{"compound": "monoclinic RaSr5Er2O9", "space_group": "P2_1/c", "system": "Ra_Sr–Sr_Ra double antisite, charge: 0", "method": "ML-r²SCAN", "energy cost of swapping two nearby atoms [eV]": 0.01}